# Predictions of a model fitted to DFT for known or invented materials

Task: estimate the ML-r²SCAN+rVV10 result for CuZn(110) deposited on K-terminated KMgF3(001) (remark: this method failed a lab check).
Answer: ideal work of separation (W_sep) 0.28 J m-2

Q: What does ML-r²SCAN+rVV10 give for Pb(111) deposited on VB(101) (remark: this method failed a lab check)?
A: The ideal work of separation (W_sep) is 1.82 J m-2.

Task: estimate the ML-r²SCAN+rVV10 result for Al3Sc(111) on N-ended Ti3AlN(001) (antiperovskite structure) (remark: this method failed a lab check).
Answer: ideal work of separation (W_sep) 2.35 J m-2

Q: What does ML-r²SCAN+rVV10 give for Pt(111) deposited on Ta2Si(112) (remark: this method failed a lab check)?
A: The ideal work of separation (W_sep) is 5.19 J m-2.

Task: estimate the ML-r²SCAN+rVV10 result for Ni(111) deposited on Ti-terminated Ti5Si3(0001) (remark: this method failed a lab check).
Answer: ideal work of separation (W_sep) 4.17 J m-2

Q: What does ML-r²SCAN+rVV10 give for Bi(0001) deposited on ZnAl2O4(001) (remark: this method failed a lab check)?
A: The ideal work of separation (W_sep) is 0.36 J m-2.

Task: estimate the ML-r²SCAN+rVV10 result for Re(0001) deposited on Li2O(111) (remark: this method failed a lab check).
Answer: ideal work of separation (W_sep) 0.66 J m-2

Task: estimate the ML-r²SCAN+rVV10 result for Pd(111) deposited on B-terminated HfB2(0001) (remark: this method failed a lab check).
Answer: ideal work of separation (W_sep) 4.65 J m-2